Neural-network predictions for real and hypothetical materials (not simulated directly).

Task: estimate the ML-r2SCAN meta-GGA result for a film of MoPt₂Si₃ on 3C-SiC(110).
Answer: interface energy per unit area 1.7 J/m^2

Task: estimate the ML-HSE06 + spin-orbit coupling result for a GaSb/In₀.₁₂₅Al₀.₆₈₇₅Ga₀.₁₈₇₅As₀.₆₈₇₅Sb₀.₃₁₂₅ heterostructure on a (001) InP substrate (remark: this method failed a lab check).
Answer: ΔEv (GaSb relative to In₀.₁₂₅Al₀.₆₈₇₅Ga₀.₁₈₇₅As₀.₆₈₇₅Sb₀.₃₁₂₅) 0.9 eV

Task: estimate the ML-r2SCAN meta-GGA result for a neutral Pd vacancy (V_Pd) in Mg₄B₁₁Pd₂ [P6₃/mmc] (Pd-rich limit).
Answer: energy of formation 2.3 eV

Task: estimate the ML model of an optimally tuned hybrid with spin-orbit coupling result for BaCeP₂ [Fd-3m].
Answer: estimated E_gap 1.0 eV

Task: estimate the ML-r2SCAN meta-GGA result for MoSiPt [P6₃/mmc].
Answer: formation energy per atom -0.4 eV/atom

Q: What does ML-r2SCAN+rVV10 give for Li2CeTiTl2Cl12 [C2/c]?
A: The effective mass of holes is 2.3 m_e.

Q: What does ML-r2SCAN meta-GGA give for ZrGaCuAg₆Au₇ [I4₁md]?
A: The estimated E_gap is 0.0 eV.

Q: What does ML-r2SCAN+U give for the (11-1) surface of Ag2CdMnO4 [P2/m]?
A: The ionisation energy is 5.3 eV.

Task: estimate the ML-r2SCAN+rVV10 with HSE06 band edges result for a Li substitutional on Zn (Li_Zn) in CuZn₂AlTe₄ [I-42m] (at the chemical potential limit most favorable to the defect) (remark: further charges may be stable).
Answer: formation energy with the Fermi level at midgap -0.3 eV

Q: What does ML-r2SCAN+U+rVV10 give for (BH₄)₂Fe(SO₄)₂·6H₂O [P2₁/c]?
A: The electron effective mass m* is 17 m_e.

Task: estimate the ML-r2SCAN meta-GGA result for the (011) surface of V12PtAl3 [Pmmm].
Answer: work function Φ 4.2 eV

Task: estimate the ML-r2SCAN+rVV10 result for amorphous Si62La32Zr6 oxide (remark: a learned potential made the glass).
Answer: formation energy per atom -3.3 eV/atom

Task: estimate the ML-r2SCAN with HSE06 band edges result for WN on AlN(0001) (remark: this method failed a lab check).
Answer: electron Schottky barrier 2.4 eV

Task: estimate the ML-r2SCAN meta-GGA result for Ac₄SbS₃ [C2/m].
Answer: estimated E_gap 0.0 eV

Q: What does ML-r2SCAN+rVV10 give for K₂BaCdP₂ [Pmc2₁]?
A: The incompressibility is 32 GPa.

Task: estimate the ML-r2SCAN meta-GGA result for non-crystalline Ta₀.₄₉Si₀.₄₁Mg₀.₁O₁.₂₃N₀.₆₁ (remark: a learned potential made the glass).
Answer: formation energy per atom -2.2 eV/atom

Q: What does ML-r2SCAN+rVV10 give for a neutral S vacancy in Cu2HgSnSe2S2 [C2] (S-rich)?
A: The energy of formation is 1.5 eV.

Q: What does ML-HSE06 + spin-orbit coupling give for a Si/GaAsP (6.25% P) heterostructure on a (001) Si substrate (remark: this method failed a lab check)?
A: The ΔEv (Si relative to GaAs₀.₉₃₇₅P₀.₀₆₂₅) is -0.5 eV.

Task: estimate the ML-r2SCAN meta-GGA result for Ca₇ScF₁₆ [Fm-3m].
Answer: estimated E_gap 0.0 eV

Q: What does ML-HSE06 hybrid DFT give for Sr₄TiNiBi₂PdO₁₁ [P2₁2₁2₁]?
A: The estimated E_gap is 2.5 eV.

Task: estimate the ML-r2SCAN+U result for MnIn₂GeO₆ [R3].
Answer: electron effective mass m* 0.25 m_e

Q: What does ML-r2SCAN with HSE06 band edges give for antisite Zn on the vanadium sublattice (Zn_V) in zinc metavanadate [Pbcn] (remark: further charges may be stable)?
A: The transition level ε(+/0) measured from the VBM is 0.7 eV.

Task: estimate the ML-r2SCAN meta-GGA result for Li₄CdZnS₄ [P-42m].
Answer: formation energy per atom -1.2 eV/atom

Task: estimate the ML model of the study of adsorption in HSE06+D4 (starting from r2SCAN's structures) result for Sr₃AgN(111) [Pm-3m].
Answer: ΔE_ads of S (HSE06-D4) -3.0 eV